Estimates, from a fitted model

# ML-estimated bandgap [eV]; ML-estimated highest phonon frequency [cm⁻¹]; ML-estimated volume per atom [Å^3]; ML-estimated thermal conductivity [W/m·K]; ML-estimated Debye temperature [K]
CeO2N0.0036Re0.0006: 3.26 480 13.25 11.2 454
CaGdAsO: 1.79 430 20.5 3.02 312
Gd(LaO2)3: 5.28 560 16.93 2.49 356
BaMgSnSe4: 2.14 310 30.6 0.85 190
Nd0.4Tb0.6VO4 (I41/amd, No. 141): 3.50 890 13.96 6.5 402
Ga0.98In1.02Se3: 2.12 280 26.5 1.05 203
BaCoSeO: 1.27 540 21.1 1.95 239
YGeTe3: 0.91 270 32.0 1.29 176
CuSeO4: 2.68 940 12.29 3.10 341
ZrScNbS6: 1.21 390 21.3 3.64 296
Fe2Pt2O7: 1.34 700 10.55 14.1 440
PrTmO3: 5.35 610 14.48 2.13 403
Li0.2Zn1.05Ga0.8Ge0.95N3: 3.06 810 11.58 13.0 578
SrTlAsS4: 2.24 420 25.9 0.76 196
Al0.75Ga1.25HgSe4 (I-4): 2.18 370 25.2 1.02 210
Cd0.2Ga0.8Sb0.4Te0.6: 1.03 250 29.3 2.03 200
Ca0.95Cd0.05AlF5: 10.75 680 13.06 3.66 487
CdAgAsSe3: 1.57 260 24.4 0.424 167
CsYbCdS3: 2.74 330 27.6 1.31 187
FeSnS4Cu (Imma, No. 74): 0.72 360 18.85 1.71 314
TiO1.95Se0.05: 2.86 810 11.09 5.2 679
H6Pt0.98Pd0.02C4S6: 2.09 3100 15.07 2.44 206
Ca3MoO6 (P21/c, No. 14): 2.87 790 12.80 2.81 515
SrAu2GeS4: 2.02 400 23.3 0.72 167